1. NH4AsO2 in P2_1/c, #14, neutral vacant As site, As-rich conditions: ML-r2SCAN+rVV10 energy of formation 3.11 eV
2. Ca2ThHf6O16 in P21/c, neutral O vacancy, O-rich: ML-DFT (r2SCAN) energy of formation 6.66 eV
3. cadmium zinc oxide (Cd3ZnO4) in Pmn2_1, #31, neutral vacant O site, O-rich conditions: ML-DFT (r2SCAN) energy of formation 2.46 eV
4. Tb2VO4(AsO4) in Pmmn, #59, neutral vacant O site, O-rich conditions: ML-DFT (r2SCAN) energy of formation 2.47 eV
5. B3H10C3N6 in C2/c, #15, neutral vacant N site, N-rich conditions: ML-DFT (r2SCAN) energy of formation 2.74 eV
6. cadmium mercury sulfide (CdHgS2) in I-42d, #122, neutral vacant S site, S-rich conditions: ML-r2SCAN+rVV10 energy of formation 1.85 eV
7. barium yttrium iridium oxide (Ba3YIrO6) in R-3c, #167, neutral vacant O site, O-rich conditions: ML-DFT (r2SCAN) energy of formation 4.72 eV
8. manganese phosphide (Mn5P) in Cmmm, #65, neutral vacant Mn site, Mn-rich conditions: ML-DFT (r2SCAN) energy of formation 0.94 eV